Rough figures, taken from calculations and perturbed at random.

Here the segregation energy from bulk Si0.5Ge0.5 for Na as an interstitial at the interface of Si0.5Ge0.5 on Si(110) (1.19×10¹⁴ per cm²) (remark: the alloy is an ordered stand-in) is given by approximate HSE06 hybrid DFT as -0.01 eV.
The approximate r2SCAN meta-GGA number for the highest transition-state energy among solute hops of diffusion of Zn-site Cu via Zn vacancies in zinc-blende ZnSe (charge state -2, unpaired electrons: 1) is 0.6 eV.
At the approximate r2SCAN+rVV10 with HSE06 band edges level, the electron barrier from In2Se3-tet into CH for CH/In2Se3-tet bilayer is about 3.0 eV.
Going by approximate PBE0, the E_b (positive = bound) for (Vac_La–H_i)• from Vac_La× + H_i• for a La vacancy defect complexed with a H interstitial (Vac_La–H_i) in rhombohedral perovskite lanthanum aluminium oxide (remark: the host may rearrange around v_La–H_i(+1)) should be about 1.34 eV.
This section concerns 1L-WSSe (S side down) contacted by cobalt(0001), whose work of separation without relaxation in approximate r2SCAN+rVV10 is about 1.0 J/m².
In the approximate HSE06 hybrid DFT description of Ga replacing In complexed with a F interstitial (Ga_In–F_i) in bixbyite diindium trioxide (Ia-3) (remark: Ga_In–F_i can rearrange into a lower defect; F_i can rearrange into a lower defect), the E_b (positive = bound) for (Ga_In–F_i)× from Ga_In× + F_i× is about 0.0 eV.
[approximate r2SCAN+rVV10 with HSE06 band edges] The Φ_Bn for 1L-WS2 contacted by ruthenium(0001) (remark: this method failed a lab check: a barrier's change between two contacts, against spectra) is 0.9 eV.
For Ti replacing Al complexed with Zn replacing Al (Ti_Al–Zn_Al) in α-aluminum(III) oxide, we find the approximate HSE06 hybrid DFT E_b (positive = bound) for neutral pair from neutral constituents to be about 3.76 eV.
The segregation energy from bulk In0.5Al0.5P that approximate HSE06 hybrid DFT assigns to substitutional Sn on the Al, Ga or In site at the In0.5Al0.5P/In0.5Ga0.5P(001) heterointerface (areal density 1.55 × 10¹⁴ cm⁻²) is about -0.05 eV.
For substitutional Sn on Ge or Si sites at the Si0.5Ge0.5/Si(001) interface (areal density 1.69 × 10¹⁴ cm⁻²) (remark: the alloy is an ordered stand-in), we find the approximate HSE06 hybrid DFT band offset shift (Si0.5Ge0.5 − Si) to be about 0.00 eV.
At the approximate r2SCAN meta-GGA level, the band offset shift (In0.5Al0.5P − In0.5Ga0.5P) for As replacing P at the interface between In0.5Al0.5P and the In0.5Ga0.5P(001) substrate (areal density 0.78 × 10¹⁴ cm⁻²) is -0.03 eV.
[approximate HSE06 hybrid DFT] The segregation energy from bulk GaAs for the Cd-on-Ga or Cd-on-In substitutional defect at the interface of In0.25Ga0.75As on (001) GaAs (areal density 1.56 × 10¹⁴ cm⁻²) is -0.26 eV.
Modelling Be replacing Ga complexed with Fe replacing Ga (Be_Ga–Fe_Ga) in wurtzite gallium mononitride with approximate r2SCAN meta-GGA, one finds that the transition level ε(−/2−) measured from the VBM is about 2.66 eV.
Density functional theory with approximate r2SCAN (VASP, on a learned potential's structure, cutoff ev: 450, mesh ang: 32, semicore: True) puts the segregation energy normalised per defect for a Σ = 5 (310) boundary in rhodium containing boron in interstitial void 1 at -1.1 eV.
